Estimates for ideal, clean interfaces

crystal & theory & remark & work of interfacial separation [J m⁻²] \\
\hline
P6/mmm LaGa2(10-12) covered by P6/mmm TaB2(10-12) & ML-r2SCAN+rVV10 & - & 2.79 \\
Fm-3m Ba2MgWO6(110) covered by P63/mmc Ta3AlC2(0001) & ML-r2SCAN+rVV10 & this method failed a lab check: work of separation & 1.87 \\